Formula	Symmetry	Functional	Result
LiIn4P3TeS	C2/m	ML-DFT-HSE06	electronic contribution to the dielectric constant 7.67
Al4InGaN6	P-43n	ML-DFT-r2SCAN	high-frequency dielectric constant ε∞ (r2SCAN) 4.76
Ba3TeO6 (barium orthotellurate)	P21/c	ML-r2SCAN and HSE06	electronic contribution to the dielectric constant 3.54
In11Sb3O24	P1	ML-r2SCANh	electronic contribution to the dielectric constant 4.09
Na3TaO4 (sodium orthotantalate)	I-42m	ML-DFT-r2SCAN	high-frequency dielectric constant ε∞ (r2SCAN) 2.54
NaCN (sodium cyanide)	Pmmn	ML-DFT-HSE06	electronic contribution to the dielectric constant 2.06
CdZnI4	P-43n	ML-DFT-r2SCAN	high-frequency dielectric constant ε∞ (r2SCAN) 3.97
KAsO3 (potassium metaarsenate)	R-3	ML-DFT-HSE06	electronic contribution to the dielectric constant 2.92